A machine-learned model estimated all of the following values to approximate the stated functional; they are not calculations or measurements. Some random noise has been added.

Within ML-r2SCAN, the segregation energy per atom (most stable interface position minus a position inside the semiconductor) for a single F interstitial at the interface that Si(111) forms with YTe (relaxed from COD 9008769) (remark: an idealized interface) comes to -3.50 eV.
At the ML-HSE06 level, the defect-pair binding energy for an added Pd atom on top of the layer directly beside the B adatom in monolayer WSe2 (remark: all defects neutral) is 0.7 eV.
The ML-r2SCAN+rVV10 relaxed interfacial work of separation for an interface holding an amount of Al equivalent to 0.57 ML between Rh(111) and Ga2O3(010) (β-gallia structure) (remark: this method failed a lab check: a work of adhesion's change between two substrates) is about 3.03 J/m².
Density functional theory with ML-r2SCAN puts the dopant segregation energy (positive if the dopant prefers the semiconductor interior to every interface site) for a single B atom replacing Si sitting between the TiB film and the Si(001) surface (remark: an idealized interface) at -0.93 eV.
The ML-r2SCAN result for the energy of segregation (dopant at the optimal interface site minus dopant in the semiconductor) of an extra Ru atom between lattice sites at an interface site in the V5Si3 (relaxed from COD 1539602)/SiGe(001) stack (remark: an idealized interface) is -3.2 eV.
The ML-r2SCAN result for the segregation energy of one B atom in an interstitial position sitting between the Cr film and the Si(111) surface (remark: an idealized interface) is -2.8 eV.
The ML-r2SCAN work of separation after relaxation for an overlayer of AgMg(110) on bixbyite-type In2O3(110) with 6.2e14 atoms/cm² of N at the buried interface (remark: not checked against measurements) is 1.3 J/m².
For the interface segregation energy for an interface between HfMo2 (relaxed from COD 1522747) and Si(110) containing a single Mg atom replacing Si (remark: an idealized interface), the ML-r2SCAN value is -3.94 eV.
What does ML-HSE06 give for the complex binding energy (sum of the two neutral formation energies minus that of the neutral pair) of MoS2 (P63/mmc) with F at an interstitial site sitting right next to W substituting for Mo? 1.2 eV.
Applied to a single MgIn3V defect in silicon, ML-HSE06 gives the vacancy-dopant cluster binding energy (amount by which the neutral cluster lies below all its isolated neutral parts) as 6.7 eV.
For the Ti5Sn3 (relaxed from COD 1541129)/Si(111) heterointerface hosting B on the Si sublattice (remark: an idealized interface), the bulk-to-interface segregation energy at the ML-r2SCAN level of theory is about -0.8 eV.
For one Be atom in place of a host Si atom at the YPt2/Si(110) interface (remark: an idealized interface), the minimum segregation energy (interface minus semiconductor interior, at the most favourable site) at the ML-r2SCAN level of theory is about -2.0 eV.
Checked the ML-HSE06 binding energy (drop in energy from two distant neutral defects to one neutral pair) for a single Li interstitial with interstitial N as its nearest neighbour in Si and got 1.62 eV.
The ML-r2SCAN functional places the relaxed interfacial work of separation for a film of TiN(001) on Si-ended A15-type V3Si(111) with 7.9 Mn atoms per square nanometre at the interface (remark: not checked against measurements) at about 2.4 J/m2.
